Output of a DFT surrogate for materials that may not exist

According to ML-r2SCAN+rVV10, Ta3NbAg12Te8Se2S6 (P21) has an electron effective mass of 1.7 electron masses.